Approximate values from a learned model (not simulated directly).

ML-r²SCAN+rVV10 run on Si3Se2Te4 [C2/m] finished: volume = 31 Å³/atom